Machine-learning estimates, not calculations

Formula, Theory, Remark, Result
Fm3̄m ThSe(100) grown on P6₃/mmc WB₂(101̄2), surrogate r2SCAN+rVV10, -, work of separation (WoS) 2.49 J/m²
I4/mmm TiAl3(001) on Fm-3m NaCl(110), surrogate r2SCAN+rVV10, this method failed a lab check: work of separation, work of separation (WoS) 0.6 J/m²
Pm3̄m TiTc(110) grown on Pm3̄m PdCu₃(110), surrogate r2SCAN+rVV10, -, work of separation (WoS) 3.86 J/m²
Fm3̄m Ni(111) grown on C2/c Ta₂O₅(100), surrogate r2SCAN+rVV10, this method failed a lab check: work of separation, work of separation (WoS) 1.18 J/m²
Fm-3m Mg2Si(110) on R-3m RbHoSe2(10-14), surrogate r2SCAN+rVV10, -, work of separation (WoS) 0.79 J/m²
C2/m CoGe(100) grown on P6₃/mmc Dy(0001), surrogate r2SCAN+rVV10, -, work of separation (WoS) 3.47 J/m²
Fd3̄m ZnCr₂O₄(100) grown on Fm3̄m KH(100), surrogate r2SCAN+rVV10, -, work of separation (WoS) 1.37 J/m²
Pm3̄m MgAg(100) grown on I4₁/amd Mo₂N(001), surrogate r2SCAN+rVV10, -, work of separation (WoS) 2.17 J/m²
In₂O₃(110) (bixbyite type) with a Cu(111) overlayer, surrogate r2SCAN+rVV10, this method failed a lab check: a work of adhesion's change between two substrates, interfacial cleavage energy 1.68 J/m²
I4̄3m Pd₁₆S₇(110) grown on R3̄m KSmS₂(101̄4), surrogate r2SCAN+rVV10, this method failed a lab check: work of separation, work of separation (WoS) 1.19 J/m²
P6̄m2 NbN(101̄1) grown on Pnma SrZnO₂(001), surrogate r2SCAN+rVV10, this method failed a lab check: work of separation, work of separation (WoS) 2.58 J/m²
P6/mmm CoSn(0001) on R-3c Fe2O3(0001), surrogate r2SCAN+rVV10, this method failed a lab check: work of separation, work of separation (WoS) 1.94 J/m²
Fm3̄m BaS(100) grown on Fm3̄m PbSe(110), surrogate r2SCAN+rVV10, -, work of separation (WoS) 0.47 J/m²
I4/mcm Cr₅B₃(112) grown on P6/mmm VB₂(101̄1), surrogate r2SCAN+rVV10, -, work of separation (WoS) 4.62 J/m²
R3̄m B₆O(011̄2) grown on R3̄m KLaO₂(101̄4), surrogate r2SCAN+rVV10, -, work of separation (WoS) 1.53 J/m²
I4/m Hf₅Te₄(100) grown on Pm3̄m TmTl(110), surrogate r2SCAN+rVV10, -, work of separation (WoS) 1.25 J/m²
Fdd2 Y3Ge5(001) on Immm V3B4(001), surrogate r2SCAN+rVV10, -, work of separation (WoS) 4.43 J/m²
P6₃/mmc Co(101̄0) grown on P6₃/mmc Zr₃Al₃C₅(0001), surrogate r2SCAN+rVV10, -, work of separation (WoS) 3.29 J/m²
Fm-3m Ca(100) on Fm-3m LaP(100), surrogate r2SCAN+rVV10, this method failed a lab check: work of separation, work of separation (WoS) 1.15 J/m²
I4/mcm Hf₂Ge(101) grown on Pnnm RuAs₂(010), surrogate r2SCAN+rVV10, this method failed a lab check: work of separation, work of separation (WoS) 2.73 J/m²
Ru(0001) on Sb2O3(100) (valentinite structure), surrogate r2SCAN+rVV10, this method failed a lab check: a work of adhesion's change between two substrates, interfacial cleavage energy 0.84 J/m²
P6₃/mmc Ti₂AlN(0001) grown on Fm3̄m Mg₂Si(111), surrogate r2SCAN+rVV10, this method failed a lab check: work of separation, work of separation (WoS) 2.3 J/m²
Pm3̄m TiRe(111) grown on Fm3̄m HgF₂(111), surrogate r2SCAN+rVV10, this method failed a lab check: work of separation, work of separation (WoS) 4.56 J/m²
P63/mmc Ru(10-10) on P-3m1 CaCd2As2(10-11), surrogate r2SCAN+rVV10, this method failed a lab check: work of separation, work of separation (WoS) 2.25 J/m²